formula	space group	case	functional	remark	result
Sc$_{4}$HfN$_{5}$ (110) surface	#139	-	ML-r²SCAN	-	E$_{vac}$ − E$_{F}$ 2.4 eV
non-crystalline As$_{32}$Ge$_{16}$Sb$_{11}$Te$_{41}$	-	-	ML-r²SCAN	a learned potential made the glass	static dielectric constant ε$_{0}$ 25
tungsten trioxide	#60	fluorine replacing oxygen	ML-HSE06	further charges may be stable	charge-state transition level (0/+) referenced to the VBM 2.9 eV
hexagonal Sr(0001)/Zn$_{2}$GeO$_{4}$(21$\bar{3}$1) [R$\bar{3}$] stack	-	-	ML-r2SCAN+rVV10 with HSE06 band edges	this method failed a lab check	φ$_{Bn}$ 0.0 eV